Zr0.54Pb0.46O1.54 glass / ML-DFT-r2SCAN (remark: a learned potential made the glass) / static dielectric constant: 22.7